Machine-learning estimates, not calculations

## ferroelectric orthorhombic hafnium oxide, (Sc$_{Hf}$ + Se$_{O}$) complex
estimated HSE results
remark: shallow levels aren't counted
(+5/+7) CTL above the VBM: 0.64 eV

## ordered Hf$_{0.5}$Zr$_{0.5}$O$_2$ (space group Pc), (P$_{Hf}$ + Sc$_{Zr}$) complex, an ordered alloy
ML-predicted HSE results
remark: shallow levels aren't counted
(-4/-2) CTL above the VBM: 5.1 eV

## beta-Ga2O3 (space group C2/m), Ti on Ga's site next to interstitial F
ML-predicted HSE results
remark: shallow levels aren't counted
(0/+1) CTL above the VBM: 0.78 eV

## 4H-SiC (space group P63mc), Cl on C's site next to interstitial vanadium (V, which isn't a vacancy)
ML-predicted HSE results
remark: shallow levels aren't counted
(+4/+5) CTL above the VBM: 0.38 eV